Properties predicted by machine learning.

Formula & Symmetry & System & Method & Remark & Charge-state transition level (+/0) referenced to the VBM [eV] \\
\hline
BiCuTiO$_4$ & P2$_1$ & oxygen interstitial (O$_{i}$) & ML-HSE06 & further charges may be stable & 0.44 \\
C$_{18}$H$_{32}$CdN$_6$O$_8$ & C2 & chlorine on the oxygen site (Cl$_{O}$) & ML-HSE06 & further charges may be stable & 3.22 \\
Cu2MoS4 & P-42m & Tm on Cu's site & ML-DD-RSH-CAM & further charges may be stable; 4f levels left out & 1.66 \\
YZrAsS$_5$ & P2$_1$2$_1$2$_1$ & niobium on the zirconium site (Nb$_{Zr}$) & ML-HSE06 & further charges may be stable & 1.12 \\
C$_{20}$H$_{18}$N$_4$O$_{12}$S$_2$ & P$\bar{1}$ & fluorine on the hydrogen site (F$_{H}$) & ML-DD-RSH-CAM & further charges may be stable & 1.73 \\
SrZnAsF & P4/nmm & germanium on the zinc site (Ge$_{Zn}$) & ML-HSE06 & further charges may be stable & 0.72 \\
CdSc$_2$O$_4$ & Fd$\bar{3}$m & chlorine on the oxygen site (Cl$_{O}$) & ML-HSE06 & further charges may be stable & 4.38 \\
Rb$_3$BiO$_4$ & R3c & rubidium interstitial (Rb$_{i}$) & ML-DD-RSH-CAM & further charges may be stable & 4.96 \\
TlAlS$_3$ & Cmc2$_1$ & sulfur-on-thallium antisite (S$_{Tl}$) & ML-DD-RSH-CAM & further charges may be stable & 0.92 \\
BeP$_2$ & C2/c & selenium on the phosphorus site (Se$_{P}$) & ML-HSE06 & further charges may be stable & 1.11 \\
CsTbZnSe3 & Cmcm & Pd on Zn's site & ML-DD-RSH-CAM & further charges may be stable; 4f levels left out & 0.99 \\
ScNbO$_4$ & Pnc2 & titanium on the niobium site (Ti$_{Nb}$) & ML-r²SCAN with HSE06 band edges & further charges may be stable & 0.89 \\
Ba$_5$Sb$_4$ & Cmce & tellurium on the antimony site (Te$_{Sb}$) & ML-r²SCAN+rVV10 with HSE06 band edges & further charges may be stable & 0.38 \\
CaAl2O4 & P21/m & interstitial Al & ML-DD-RSH-CAM & further charges may be stable & 7.56 \\
CdS$_2$ & Pa$\bar{3}$ & nitrogen on the sulfur site (N$_{S}$) & ML-r²SCAN+rVV10 with HSE06 band edges & further charges may be stable & 0.09 \\
K2Ca2AgSbS5 & P-3m1 & interstitial H & ML-HSE06 & further charges may be stable & 1.14 \\